# Estimates from a network trained on simulations (not simulated directly)

ML-r²SCAN predicts that amorphous 75.4Al2O3-24.6GeO2 (mol%) (remark: a learned potential made the glass) has a total dielectric constant (electronic + ionic) of 8.8.
ML-r²SCAN gives amorphous 75Al2O3-25Nb2O5 (mol%) (remark: a learned potential made the glass) a total dielectric constant (electronic + ionic) of 12.1.
ML-r²SCAN gives amorphous 57.5Na2O-42.5CaO (mol%) (remark: a learned potential made the glass) a total dielectric constant (electronic + ionic) of 10.1.
ML-r²SCAN gives a-Si25Se67Zr8 (remark: a learned potential made the glass) a total dielectric constant (electronic + ionic) of 7.13.
ML-r²SCAN predicts that amorphous La62Zr20Al18 oxide (remark: a learned potential made the glass) has a total dielectric constant (electronic + ionic) of 22.9.
ML-r²SCAN predicts that amorphous 85.1GeO2-14.9Ga2O3 (mol%) (remark: a learned potential made the glass) has a total dielectric constant (electronic + ionic) of 7.11.
ML-r²SCAN gives amorphous Sn79Mo13Hf8 oxide (remark: a learned potential made the glass) a total dielectric constant (electronic + ionic) of 15.1.
ML-r²SCAN predicts that amorphous 73Ta2O5-19.8BaO-7.2Ga2O3 (mol%) (remark: a learned potential made the glass) has a total dielectric constant (electronic + ionic) of 17.4.
ML-r²SCAN gives amorphous Si54P28B18 oxide (remark: a learned potential made the glass) a total dielectric constant (electronic + ionic) of 4.05.
ML-r²SCAN predicts that amorphous 75.8SnO2-14.9Al2O3-9.3In2O3 (mol%) (remark: a learned potential made the glass) has a total dielectric constant (electronic + ionic) of 13.7.
ML-r²SCAN predicts that a-Sn23Sb10Ge6Se61 (remark: a learned potential made the glass) has a total dielectric constant (electronic + ionic) of 25.4.
ML-r²SCAN predicts that a-Ga22Ge42Se36 (remark: a learned potential made the glass) has a total dielectric constant (electronic + ionic) of 17.9.